Within ML-r2SCAN+rVV10, the Ce2Cl5NO2 (10-1) surface (#2) is found to have a γ_surf of 0.20 J/m^2.
BaSi6 on β-Ga2O3(010) was studied in ML-r2SCAN with HSE06 band edges (remark: this method failed a lab check), where its Schottky barrier Φn equals -0.04 eV.
Within ML-r2SCAN+rVV10, amorphous Hf50Si41Al9 oxide (remark: a learned potential made the glass) is found to have a density ρ of 5.83 g/cm^3.
Within ML-r2SCAN, the (10-10) surface of MgZnSn (P63mc) is found to have a γ_surf of 0.71 J/m^2.
amorphous Zn43Ga30W27 oxide was studied in ML-r2SCAN+rVV10 (remark: a learned potential made the glass), where its density ρ equals 5.71 g/cm^3.
Within ML-r2SCAN+rVV10, C12H4Cl4S4 (#14) is found to have a predicted Eg of 2.54 eV.
Within ML-r2SCAN, the (101) surface of ZrN (Cmcm) is found to have a γ_surf of 1.80 J/m^2.
A neutral Sc vacancy defect in RbS8Sc5 (#12) (Sc-rich growth conditions) was studied in ML-r2SCAN, where its ΔEf equals 8.18 eV.
Within ML-r2SCAN+rVV10, Cl2Cu2H10N4P14 (#14) is found to have an effective mass of a hole (m*h) of 5.2 mₑ.
amorphous Zn62In23Al15 oxide was studied in ML-r2SCAN (remark: a learned potential made the glass), where its total dielectric constant (electronic + ionic) equals 12.7.
RbSrAuTe (P4/mmm) was studied in ML-r2SCAN+rVV10, where its K0 equals 25.3 GPa.
Within ML-r2SCAN+rVV10 with HSE06 band edges, monolayer h-BN on ZrSiSe (remark: this method failed a lab check) is found to have a Schottky barrier Φn of 3.78 eV.
Within ML-r2SCAN, Pb5SeS4 (I4/m) is found to have a predicted Eg of 0.81 eV.
Within ML-r2SCAN, F6SnV2 (#136) is found to have a predicted Eg of 1.25 eV.
the hexagonal AuSn(10-10)/monoclinic TiS3(001) interface was studied in ML-r2SCAN+rVV10 with HSE06 band edges (remark: this method failed a lab check), where its Schottky barrier Φn equals 0.25 eV.
Within ML-r2SCAN+rVV10, Hf2Nd2O8S3Sn2 (#53) is found to have a formation energy of -2.79 eV/atom.
Within ML-HSE06, Cu on the Ti site in CuKSSe3TiZn (#40) (remark: further charges may be stable) is found to have a (0/-) CTL above the VBM of 0.58 eV.
Within ML-r2SCAN+rVV10, Cr(110) on ThO2(110) (fluorite structure) (remark: this method failed a lab check) is found to have a separation work of 1.54 J/m^2.
Within ML-HSE06 with spin–orbit coupling, In0.5625Ga0.4375As/In0.5625Al0.4375P on In0.625Al0.375As(001) (remark: this method failed a lab check) is found to have a conduction band offset (In0.5625Al0.4375P relative to In0.5625Ga0.4375As) of 0.74 eV.
H2O4SiSr (#19) was studied in ML-r2SCAN+rVV10, where its modulus of rigidity (G) equals 40.0 GPa.
Within ML-r2SCAN, Ag6LaSi3 (#176) is found to have a predicted Eg of 0.00 eV.
Within ML-HSE06, on the structure from r2SCAN+U, LaO3P (#62) is found to have a high-frequency dielectric constant of 3.78.
Sr replacing Ag in Ag2O9Ti4 (#12) was studied in ML-r2SCAN with HSE06 band edges (remark: further charges may be stable), where its (+/0) CTL above the VBM equals 2.76 eV.
Within ML-r2SCAN, the TiRe/AlGaSb2(110) contact is found to have an energy per unit interface area of 0.45 J/m^2.